Predictions of a model fitted to DFT for real and hypothetical materials (not calculations):

We ran ML-r²SCAN, quasi-harmonic to first order on TaPdB in P4/nmm and found that its average linear CTE at 300 K (r2SCAN) is 7.1 ppm/K.